Estimates, from a fitted model

For each compound: ML-estimated heat conductivity [W/(m K)]; ML-estimated Young's modulus [GPa]; ML-estimated highest optical mode frequency [wavenumbers]
ZnTe0.992S0.008 is 9.8 61 210
Cd0.47Mg0.53O is 7.7 192 470
CaCd3B2H14 is 1.40 33.7 2400
ZnSnP0.24As1.76 is 2.55 84 327
Cu3NbS3.66Se0.34 is 3.09 64 435
Bi3CoGaSe7 is 0.61 48.8 235
CsFe2Cl5 is 0.91 25.3 330
Ca0.89Sr0.11F2 is 5.0 100 376
Fe0.06Rh0.94O2 is 19.4 201 713
K2Ba3Si2Se8 (Aea2) is 0.74 32.6 448
LiY0.14Lu0.86F4 is 3.92 91 507
Ag8GeTePb3O12 is 0.57 47.7 693
K8Fe2O7 is 1.95 37.4 585
AlTe2Ni2 is 16.3 62 345
LiSb2 is 6.5 43.9 263
ordered ZnTe0.5Se0.5 is 6.9 69 214
Cu0.55Ag0.4Al0.01In0.99Te2 is 1.60 45.8 215
KGaTe2 is 1.27 29.5 227
AgI2Rb is 0.329 16.1 121
Cs9Ca3Zn4Se2Cl19 is 0.478 25.5 304
Na2ZnSnSe4 is 0.87 29.5 265
Ag2GeTeO6 is 2.38 79 784
Li6In3As5 is 3.88 76 339
Ca5CdGaP5 is 1.73 84 342